HfAu5Sb (P4/mmm); ML-r2SCAN meta-GGA; B_0: 122 GPa
I41/amd Sn(100) on Fm-3m K2SiF6(111); ML-r2SCAN+rVV10 with HSE06 band edges (remark: this method failed a lab check); Schottky barrier Φ_n: 4.47 eV
LiGd2RuO6 (R32), at 300 K; ML-r2SCAN meta-GGA; k_L (no isotope scattering): 2.62 W m⁻¹ K⁻¹
Sr3Be6Zn2H22 (C2/c); ML-HSE06 hybrid DFT; predicted E_gap: 5.09 eV